Surrogate-model predictions

ML-r2SCAN+rVV10 run on cubic PaIr3(110)/rhombohedral LaCuO3(01-12) stack finished: W_sep = 4.88 J/m²
ML-r2SCAN+rVV10 run on orthorhombic cesium sulfide (100)/tetragonal SrZnF4(001) stack finished: W_sep = 0.33 J/m²
ML-r2SCAN+rVV10 run on cubic HoTl(100)/hexagonal ThIr5(0001) stack finished: W_sep = 4.86 J/m²
ML-r2SCAN+rVV10 run on cubic TaIr3(111)/hexagonal niobium gallium carbide (0001) stack finished: W_sep = 5.77 J/m²
ML-r2SCAN+rVV10 run on tetragonal tungsten trioxide (001)/tetragonal SrZnF4(001) stack finished: W_sep = 0.64 J/m²
ML-r2SCAN+rVV10 run on hexagonal CaAgP(10-10)/hexagonal gallium(II) sulfide (0001) stack finished: W_sep = 0.47 J/m²
ML-r2SCAN+rVV10 run on monoclinic Pt5Se4(001)/orthorhombic Nb3B4(001) stack finished: W_sep = 3.02 J/m²
ML-r2SCAN+rVV10 run on monoclinic CuAl(001)/tungsten(110) [Im-3m] stack finished: W_sep = 4.01 J/m²
ML-r2SCAN+rVV10 run on tetragonal diplatinum silicide (100)/cubic silver(110) stack finished: W_sep = 2.54 J/m²
ML-r2SCAN+rVV10 run on Pm-3m LaMg(110) on Pm-3m Ti3AlN(111) finished: W_sep = 2.38 J/m²
ML-r2SCAN+rVV10 run on hexagonal tungsten disulfide (0001)/trigonal magnesium iodide (0001) stack finished: W_sep = 0.24 J/m²
ML-r2SCAN+rVV10 run on copper(111)/ζ-Fe2N-structured dimolybdenum carbide (101) (remark: this method has passed no lab check, and failed one on pairs that react) finished: W_sep = 3.25 J/m²
ML-r2SCAN+rVV10 run on tetragonal CoPt(001)/cubic SrPd2(100) stack finished: W_sep = 2.8 J/m²
ML-r2SCAN+rVV10 run on cubic holmium monotelluride (100)/orthorhombic iridium monosilicide (101) stack finished: W_sep = 1.91 J/m²
ML-r2SCAN+rVV10 run on cubic scandium monosulfide (100)/hexagonal Pt2B(10-10) stack finished: W_sep = 2.3 J/m²
ML-r2SCAN+rVV10 run on tetragonal rubidium azide (112)/tetragonal strontium disulfide (112) stack finished: W_sep = 0.9 J/m²
ML-r2SCAN+rVV10 run on rhombohedral HgIn(10-14)/hexagonal tungsten carbide (10-11) stack finished: W_sep = 2.31 J/m²
ML-r2SCAN+rVV10 run on P-3m1 Ta2C(01-11) on Pnma LaScO3(001) (remark: this method failed a lab check: work of separation) finished: W_sep = 1.96 J/m²
ML-r2SCAN+rVV10 run on cubic cobalt(110)/trigonal titanium disulfide (0001) stack (remark: this method failed a lab check: work of separation) finished: W_sep = 1.7 J/m²
ML-r2SCAN+rVV10 run on orthorhombic Ta5B6(010)/orthorhombic titanium digermanide (001) stack finished: W_sep = 3.6 J/m²
ML-r2SCAN+rVV10 run on cubic YMg(110)/orthorhombic silicon diselenide (110) stack (remark: this method failed a lab check: work of separation) finished: W_sep = 1.78 J/m²
ML-r2SCAN+rVV10 run on Al3Sc(111) on Ga-ended Ti2GaC(0001) (211 MAX structure) (remark: this method has passed no lab check, and failed one on pairs that react) finished: W_sep = 2.47 J/m²
ML-r2SCAN+rVV10 run on hexagonal rhodium monotelluride (10-10)/tetragonal strontium orthotitanate (110) stack (remark: this method failed a lab check: work of separation) finished: W_sep = 0.41 J/m²
ML-r2SCAN+rVV10 run on I4/mcm Mo5Ge3(100) on Fm-3m Pd(100) finished: W_sep = 3.62 J/m²
ML-r2SCAN+rVV10 run on cubic indium antimonide (111)A/orthorhombic CsS(010) stack finished: W_sep = 0.4 J/m²
ML-r2SCAN+rVV10 run on hexagonal molybdenum phosphide (10-10)/orthorhombic Ca3AsN(100) stack (remark: this method failed a lab check: work of separation) finished: W_sep = 1.26 J/m²
ML-r2SCAN+rVV10 run on trigonal silicon nitride (10-10)/orthorhombic barium titanate (010) stack finished: W_sep = 2.24 J/m²
ML-r2SCAN+rVV10 run on K(110) on AlN(10−10) (wurtzite structure) (remark: this method failed its lab check) finished: W_sep = 0.83 J/m²
ML-r2SCAN+rVV10 run on nickel monoaluminide (110)/CuAl2-structured ditantalum silicide (101) (remark: this method has passed no lab check, and failed one on pairs that react) finished: W_sep = 3.62 J/m²
ML-r2SCAN+rVV10 run on hexagonal palladium silicide (10-10)/orthorhombic ruthenium diboride (110) stack finished: W_sep = 3.28 J/m²
ML-r2SCAN+rVV10 run on cubic Nb3Pt(100)/hexagonal Ta2AlC(0001) stack finished: W_sep = 5.43 J/m²
ML-r2SCAN+rVV10 run on P-6m2 WN(0001) on F-43m AlSb(111)A (remark: this method failed a lab check: work of separation) finished: W_sep = 3.14 J/m²